Task: estimate the ML-DFT-HSE06 result for Lu4Ta11ReO36 (P1).
Answer: estimated energy gap 2.05 eV

Q: What does ML-DFT-HSE06 give for Sr3BiP (Pnma)?
A: The estimated energy gap is 1.23 eV.

Task: estimate the ML-DFT-HSE06 result for orthorhombic Pt₂SnSb (#59).
Answer: estimated energy gap 0.00 eV

Q: What does ML-DFT-HSE06 give for monoclinic Y₄Zn₂SiGeO₁₂ (#4)?
A: The estimated energy gap is 5.03 eV.

Task: estimate the ML-DFT-HSE06 result for trigonal C₁₀H₁₆Ag₂I₄N₄ (#143).
Answer: estimated energy gap 3.56 eV

Q: What does ML-DFT-HSE06 give for MgZnV4O10 (Amm2)?
A: The estimated energy gap is 3.56 eV.

Task: estimate the ML-DFT-HSE06 result for Au2PaBr6 (R3m).
Answer: estimated energy gap 2.56 eV

Task: estimate the ML-DFT-HSE06 result for BaTi2S5 (Pnma).
Answer: estimated energy gap 1.62 eV

Task: estimate the ML-G0W0 with spin-orbit coupling result for orthorhombic HoAmGaBO₆ (#62) (remark: 4f levels left out).
Answer: estimated energy gap 3.13 eV

Q: What does ML-DD-RSH-CAM give for rhombohedral AgNdS₂ (#166) (remark: 4f levels left out)?
A: The estimated energy gap is 3.17 eV.

Q: What does ML-HSEsol give for trigonal CaCdZnAs₂ (#156)?
A: The estimated energy gap is 1.02 eV.

Q: What does ML-DFT-HSE06 give for Rb2PoTe3O12 (R-3m)?
A: The estimated energy gap is 2.83 eV.

Q: What does ML-DFT-HSE06 give for Mn2ScLu3O8 (R-3m)?
A: The estimated energy gap is 4.03 eV.

Q: What does ML-DFT-HSE06 give for Ca2CuTaO6 (Fm-3m)?
A: The estimated energy gap is 2.37 eV.

Task: estimate the ML-DFT-HSE06 result for Ba4LaCrTi4O15 (Cmmm).
Answer: estimated energy gap 2.91 eV

Task: estimate the ML-DFT-HSE06 result for hexagonal MgAlSbS (#186).
Answer: estimated energy gap 1.67 eV